formula & space group & method & optical dielectric constant \\
\hline
Ag₃Bi₂K₃ & R3̄m, No. 166 & ML-HSE & 8.8 \\